Calculated results with some random noise added

| Formula | Case | Theory | Pairing energy (neutral defects, isolated defects minus complex) [eV] |
|---|---|---|---|
| 4H-silicon carbide | Ga(Si)–Sc(Si) pair | approximate HSE | 0.3 |